{"formula": "Ir1 Y2 Zn1", "sg": "P21/m, no. 11", "xc": "ML-DFT (r2SCAN)", "lattice vibrational free energy at 600 K [meV/atom]": -205}
{"formula": "Mn3 Rh2 Si3", "sg": "P-1, no. 2", "xc": "ML-DFT (r2SCAN)", "lattice vibrational free energy at 600 K [meV/atom]": -108}
{"formula": "ScWN3", "sg": "P21/m", "xc": "ML-DFT (r2SCAN)", "lattice vibrational free energy at 600 K [meV/atom]": -26}
{"formula": "Cs4KNaFe2F12", "sg": "R-3m", "xc": "ML-r2SCAN+U", "lattice vibrational free energy at 600 K [meV/atom]": -148}
{"formula": "YAg2BiRh2", "sg": "I4/mmm", "xc": "ML-DFT (r2SCAN)", "lattice vibrational free energy at 600 K [meV/atom]": -220}
{"formula": "Ag2 O2 S1 Sn1", "sg": "Cmc21, no. 36", "xc": "ML-r2SCAN+rVV10", "lattice vibrational free energy at 600 K [meV/atom]": -154}
{"formula": "Bi1 Ga2 La1 O6", "sg": "Imm2, no. 44", "xc": "ML-DFT (r2SCAN)", "lattice vibrational free energy at 600 K [meV/atom]": -74}
{"formula": "Ba3 Mn1 O9 Ru2", "sg": "P63/mmc, no. 194", "xc": "ML-r2SCAN+U", "lattice vibrational free energy at 600 K [meV/atom]": -81}
{"formula": "I6 Na2 O18 Pt1", "sg": "R-3, no. 148", "xc": "ML-DFT (r2SCAN)", "lattice vibrational free energy at 600 K [meV/atom]": -70}
{"formula": "cubic perovskite CsZnF3", "xc": "ML-r2SCAN+U", "lattice vibrational free energy at 600 K [meV/atom]": -135}
{"formula": "La2 O6 Pd1 Zn1", "sg": "R-3, no. 148", "xc": "ML-DFT (r2SCAN)", "lattice vibrational free energy at 600 K [meV/atom]": -78}
{"formula": "ordered Al0.5In0.5BO3", "sg": "R-3, no. 148", "xc": "ML-r2SCAN+U", "lattice vibrational free energy at 600 K [meV/atom]": 33}